ML-DFT (PBEsol) predicts that tetragonal NpNi₄Sc₈ (I4/mmm) has an intrinsic resistivity at 300 K of 152 μΩ·cm.
ML-r2SCAN meta-GGA gives monoclinic Ta₄Si (P2₁/m) an intrinsic resistivity at 300 K of 85 μΩ·cm.
ML-r2SCAN meta-GGA predicts that monoclinic Ho₆Ge₁₄Pt₄Rh₃ (Cc) has an intrinsic resistivity at 300 K of 85 μΩ·cm.
ML-r2SCAN meta-GGA predicts that orthorhombic SrCaLaAl₂Ni₂Sn (Cmmm) has an intrinsic resistivity at 300 K of 51 μΩ·cm.
ML-r2SCAN meta-GGA gives monoclinic Nb₃Ga₃B₂Pd₄Au₃ (P2₁/m) an intrinsic resistivity at 300 K of 51 μΩ·cm.
ML-r2SCAN meta-GGA predicts that cubic Ta₃V₃C (Fd3̄m) has an intrinsic resistivity at 300 K of 147 μΩ·cm.
ML-DFT (PBEsol) predicts that hexagonal LaMgIn (P6̄2m) has an intrinsic resistivity at 300 K of 65 μΩ·cm.
ML-r2SCAN meta-GGA gives rhombohedral BaMgNiO (R3̄m) an intrinsic resistivity at 300 K of 49 μΩ·cm.
ML-r2SCAN meta-GGA predicts that orthorhombic In₄PdN₂ (Cmcm) has an intrinsic resistivity at 300 K of 42 μΩ·cm.
ML-r2SCAN meta-GGA predicts that cubic Pd₂GaSn (Fm3̄m) has an intrinsic resistivity at 300 K of 20 μΩ·cm.
ML-r2SCAN meta-GGA gives rhombohedral Al₅BiP₄ (R3̄m) an intrinsic resistivity at 300 K of 28 μΩ·cm.
ML-r2SCAN meta-GGA gives Ge2HfCu (Fm-3m) an intrinsic resistivity at 300 K of 21 μΩ·cm.
ML-r2SCAN meta-GGA predicts that tetragonal SbGa₇ (P4/mmm) has an intrinsic resistivity at 300 K of 14 μΩ·cm.
ML-DFT (PBEsol) gives orthorhombic Fe₅Rh₃ (Cmmm) an intrinsic resistivity at 300 K of 5 μΩ·cm.
ML-r2SCAN meta-GGA gives W3BC (Cmcm) an intrinsic resistivity at 300 K of 41 μΩ·cm.
ML-r2SCAN meta-GGA predicts that Ba2Pt3Ga5 (Ibam) has an intrinsic resistivity at 300 K of 89 μΩ·cm.
ML-r2SCAN meta-GGA predicts that BaPdIn (P-62m) has an intrinsic resistivity at 300 K of 58 μΩ·cm.
ML-r2SCAN meta-GGA gives tetragonal PdAg₂Ge₂ (I4/mmm) an intrinsic resistivity at 300 K of 16 μΩ·cm.
ML-r2SCAN meta-GGA gives hexagonal V₄WS₈ (P6₃/mmc) an intrinsic resistivity at 300 K of 102 μΩ·cm.
ML-r2SCAN meta-GGA gives monoclinic ZrNiCuZn (Cm) an intrinsic resistivity at 300 K of 37 μΩ·cm.
ML-DFT (PBEsol) predicts that orthorhombic ZrTiSb (Pnma) has an intrinsic resistivity at 300 K of 64 μΩ·cm.
ML-r2SCAN meta-GGA predicts that orthorhombic Li₃ZnMo₅N₁₀ (Pnma) has an intrinsic resistivity at 300 K of 91 μΩ·cm.
ML-r2SCAN meta-GGA gives monoclinic Nb₂Co₁₀PPdW (C2/m) an intrinsic resistivity at 300 K of 71 μΩ·cm.
ML-r2SCAN meta-GGA gives monoclinic Ca₂ZnSi₂ (C2/m) an intrinsic resistivity at 300 K of 62 μΩ·cm.
ML-DFT (PBEsol) gives tetragonal La₄Hf₂Mg₆In₅Ga₃ (I4̄m2) an intrinsic resistivity at 300 K of 73 μΩ·cm.
ML-PBEsol with spin–orbit coupling predicts that rhombohedral Ta₂AuSn₄ (R3̄m) has an intrinsic resistivity at 300 K of 49 μΩ·cm.
ML-r2SCAN meta-GGA gives rhombohedral Li₃Mg₂ (R3̄m) an intrinsic resistivity at 300 K of 8 μΩ·cm.
ML-DFT (PBEsol) predicts that orthorhombic Y₂ScCu (Imm2) has an intrinsic resistivity at 300 K of 76 μΩ·cm.
ML-r2SCAN meta-GGA predicts that tetragonal ONi₅As (P4/mmm) has an intrinsic resistivity at 300 K of 33 μΩ·cm.
ML-r2SCAN meta-GGA predicts that BeCrSi2MoN2 (C2/m) has an intrinsic resistivity at 300 K of 40 μΩ·cm.
ML-PBEsol with spin–orbit coupling predicts that tetragonal ZrSiSe (P4/nmm) has an intrinsic resistivity at 300 K of 21 μΩ·cm.
ML-r2SCAN meta-GGA gives hexagonal Ir₃Sn₂Bi (P6̄2m) an intrinsic resistivity at 300 K of 13 μΩ·cm.